Machine-learning estimates, not calculations

Crystal; Space group; Case; Method; Result
ZrO2; P42/nmc; C(i)(-2), tetragonal; ML-estimated r2SCAN; migration barrier 1.52 eV
LiTaO3; -; Si_O-V_O pair with charge -2, rhombohedral; estimated HSE06; kinetic barrier to long-range diffusion 3.94 eV
germanium; -; diffusing Cd interstitials with charge 0; surrogate r2SCAN; diffusion barrier 0.78 eV
SiC; -; substitutional F on the Si sublattice diffusing with a Si vacancy carrying total charge +1, 3C; ML-predicted HSE06; migration barrier 7.26 eV
GaAs; F-43m; O hopping via vacancies, zinc-blende, on As's site, paired with a vacancy of As, charge +2; ML-r2SCAN; migration barrier 2.36 eV
TiO2; -; As_int in charge state +3, rutile; ML-predicted HSE06; diffusion barrier 1.37 eV
HfO2; -; 0 state of C_i, monoclinic; ML-r2SCAN; migration energy 2.06 eV
Si; Fd-3m; Se substituting Si and migrating via a Si vacancy carrying total charge -2, diamond-cubic; ML-r2SCAN; energy barrier for diffusion (excluding formation) 1.77 eV
wurtzite ZnO; -; Mo atom at an interstitial site in the 0 charge state; estimated HSE06; diffusion barrier 1.51 eV
HfSiO4; I41/amd; W(i) [+1], zircon-type; ML-predicted r2SCAN; kinetic barrier to long-range diffusion 1.19 eV
AlN; -; Mn_int carrying total charge +1, wurtzite; ML-HSE06; rate-limiting migration barrier 2.59 eV
quartz-type GeO2; -; +1 state of Br(O) diffusing via V(O); ML-predicted r2SCAN; long-range migration barrier 3.38 eV
zinc-blende GaP; -; B(i) [+3]; surrogate r2SCAN; diffusion barrier 1.19 eV
AlAs; -; vacancy-assisted Se on As sites (with V_As) in charge state -2, zinc-blende; surrogate r2SCAN; energy barrier for diffusion (excluding formation) 3.39 eV
Y2O3; Ia-3; W migration by the interstitial mechanism, bixbyite, charge +3; ML-r2SCAN; hopping barrier for long-range diffusion 2.3 eV
WS2; P63/mmc; yttrium migration by the interstitial mechanism, bulk 2H, charge +1; ML-r2SCAN; migration energy 1.52 eV
Sc2O3; -; Ni on interstitial sites, q = +1, bixbyite; ML-predicted r2SCAN; rate-limiting migration barrier 1.22 eV
ZnS; -; Pd_i in the +2 charge state, zinc-blende; surrogate HSE06; long-range migration barrier 0.87 eV
MgO; Fm-3m; interstitially diffusing Na in the +1 charge state, rock-salt; estimated r2SCAN; migration energy 1.18 eV
In2O3; Ia-3; Zr atom at an interstitial site in charge state +2, bixbyite; ML-r2SCAN; kinetic barrier to long-range diffusion 1.92 eV
SiGe; F-43m; La interstitial with charge +3, ordered zinc-blende; ML-HSE06; long-range migration barrier 1.62 eV
fluorite CaF2; -; Au in interstitial configuration in the -1 charge state; ML-estimated r2SCAN; kinetic barrier to long-range diffusion 1.19 eV
BAs; F-43m; Ni migration by the vacancy mechanism, zinc-blende, on B's site, paired with a vacancy of B, charge 0; estimated r2SCAN; kinetic barrier to long-range diffusion 3.23 eV
CdTe; F-43m; Nb_Cd + V_Cd complex carrying total charge -1, zinc-blende; ML-HSE06; migration barrier 1.51 eV